Estimated by a model fitted to DFT

Q: What does surrogate HSE06 give for a complex of Ta on the Hf site and interstitial Li in monoclinic HfO2?
A: The binding energy (positive if they attract) (between neutral defects) is 0.82 eV.

Task: estimate the ML-HSE06 result for substitutional Fe on the Al sublattice next to Re replacing an Al atom in 2H-AlN (remark: shallow levels aren't counted).
Answer: E_C − ε(0/-1) 1.91 eV

Task: estimate the ML-estimated HSE06 result for a nearest-neighbor pair of an Y_Ga substitution and Li in place of one Ga atom in wurtzite GaN (remark: shallow levels aren't counted).
Answer: transition level above valence band (+1/0) 0.11 eV

Q: What does surrogate HSE06 give for Y substituting for B in the first coordination shell of one B atom in place of a host N atom in bulk hexagonal BN?
A: The binding energy (positive if they attract) (between neutral defects) is 0.98 eV.

Task: estimate the ML-predicted HSE06 result for a single O atom replacing Si as a nearest neighbour of the Be_Si substitutional defect in 4H-SiC.
Answer: defect-pair binding energy for Be_Si(-1) + O_Si(+2) → Be_Si–O_Si(+1) 1.57 eV

Task: estimate the ML-estimated HSE06 result for the 0 state of interstitial Pd atoms in hexagonal La2O3.
Answer: rate-limiting migration barrier 0.6 eV

Task: estimate the surrogate HSE06 result for Si at a site normally held by Zr next to W substituting for Zr in m-ZrO2.
Answer: binding energy of the 0 complex 0.13 eV

Task: estimate the ML-predicted HSE06 result for Sb on Ge's site next to Zn on Ge's site in rutile GeO2 (remark: shallow levels aren't counted).
Answer: ε(0/-1) referenced to the valence band edge 0.89 eV

Task: estimate the ML-HSE06 result for an extra, interstitial C atom beside W substituting for Hf in HfZrO4 in Pc (an ordered alloy).
Answer: binding energy (positive if they attract) (Fermi level at the host's own trapped hole's level) -0.56 eV

Task: estimate the estimated HSE06 result for a nearest-neighbor pair of an extra, interstitial Na atom and a Li interstitial in germanium.
Answer: binding energy (positive if they attract) (between neutral defects) 0.05 eV

Task: estimate the ML-HSE06 result for a nearest-neighbor pair of N in place of one O atom and a Mg atom occupying a Sn site in rutile SnO2 (remark: shallow levels aren't counted).
Answer: transition level above valence band (0/-2) 1.97 eV

Task: estimate the ML-estimated HSE06 result for vanadium on a lattice site neighboring Al on a lattice site in cubic diamond (C).
Answer: binding energy (positive if they attract) (Al_C(-1) + vanadium_C(+1) → Al_C–vanadium_C(0)) 1.15 eV

Q: What does surrogate r2SCAN give for the 0 state of the Fe interstitial in TiO2 in P42/mnm (rutile)?
A: The energy barrier for diffusion (excluding formation) is 0.58 eV.

Q: What does surrogate HSE06 give for a single Co interstitial as a nearest neighbour of an extra Be atom between lattice sites in cubic GaP?
A: The stabilization energy of the pair in Be_i(0) + Co_i(-1) → Be_i–Co_i(-1) is 0.56 eV.

Q: What does ML-predicted r2SCAN give for vacancy-mediated Ba_Ta (V_Ta partner) in rock-salt TaC?
A: The long-range migration barrier is 5.17 eV.

Q: What does ML-predicted HSE06 give for a complex of the Cu_Si substitutional defect and a single Cl atom replacing N at nearest-neighbour separation in Si2N2O in Cmc21?
A: The binding energy (positive if they attract) (Fermi level at the valence band's top) is 1.78 eV.

Task: estimate the ML-predicted HSE06 result for a complex of one K atom in place of a host Hf atom and the Nb-on-Hf substitution at nearest-neighbour separation in zircon-type HfSiO4.
Answer: fixed-charge binding energy for K_Hf(-2) + Nb_Hf(+1) → K_Hf–Nb_Hf(-1) 1 eV

Task: estimate the surrogate HSE06 result for Be on Al's site next to Si on Al's site in sapphire (Al2O3).
Answer: neutral-state association energy 7.13 eV

Q: What does ML-predicted r2SCAN give for interstitial Zr diffusion in CdTe in F-43m (zinc-blende, charge +1)?
A: The activation energy for migration is 1.22 eV.

Task: estimate the estimated r2SCAN result for In_Zn with a neighbouring V_Zn carrying total charge -1 in ZnSe (zinc-blende).
Answer: hopping barrier for long-range diffusion 1.54 eV

Task: estimate the estimated HSE06 result for a nearest-neighbor pair of a N_i interstitial and a Nb atom occupying a Ga site in cubic GaAs.
Answer: binding energy of the -1 complex 0.68 eV

Q: What does surrogate HSE06 give for the La_Mg-Zn_Mg complex in periclase (MgO) (remark: shallow levels aren't counted)?
A: The +1/0 transition level relative to the CBM (downward) is 0.7 eV.

Q: What does ML-estimated HSE06 give for a nearest-neighbor pair of Ge at a Si site and substitutional Be on the Si sublattice in diamond cubic Si in Fd-3m?
A: The charge-conserving binding energy for Be_Si(-2) + Ge_Si(0) → Be_Si–Ge_Si(-2) is -0.01 eV.

Q: What does surrogate HSE06 give for the Be_Ga-Be_i complex in InGaZnO4 in P2/m (an ordered alloy)?
A: The binding energy with pair and constituents neutral is 3.78 eV.

Task: estimate the estimated r2SCAN result for vacancy-mediated Sn diffusion in ZnS in F-43m (zinc-blende, on Zn's site, paired with a vacancy of Zn, charge -2).
Answer: activation energy for migration 1.56 eV

Q: What does estimated HSE06 hybrid DFT give for a vacancy of O next to interstitial vanadium (V, which isn't a vacancy) in beta-Ga2O3 in C2/m (remark: shallow levels aren't counted)?
A: The donor level (0/+) above E<sub>v</sub> is 3.83 eV.

Q: What does surrogate HSE06 give for B on Zr's site next to Ti on Zr's site in ZrSiO4 in I41/amd (remark: shallow levels aren't counted)?
A: The +1/0 charge-state transition energy above the VBM is 0.53 eV.

Q: What does ML-HSE06 give for the first-neighbour pair formed by Si occupying one In site and the N-on-P substitution in zinc-blende InP in F-43m?
A: The charge-neutral pair binding energy is -0.09 eV.

Task: estimate the surrogate HSE06 result for the nearest-neighbour configuration of Si at a site normally held by O and the Cl-on-O substitution in tetragonal SrTiO3.
Answer: binding energy with the Fermi level at the conduction band's bottom 0.07 eV

Task: estimate the surrogate HSE06 result for Sb on Sc's site next to interstitial Cl in cubic Sc2O3.
Answer: energy lowering upon pairing, Sb_Sc(-2) + Cl_i(-1) → Sb_Sc–Cl_i(-3) 0.24 eV

Task: estimate the ML-predicted HSE06 result for interstitial Na in the first coordination shell of I occupying one Ge site in SiGe, ordered as zinc blende (the real alloy is random) (remark: shallow levels aren't counted).
Answer: transition level above valence band (+2/0) 0.73 eV

Q: What does estimated r2SCAN give for Pt-site Sn with an adjacent Pt vacancy in Pt in Fm-3m (fcc)?
A: The rate-limiting migration barrier is 1.36 eV.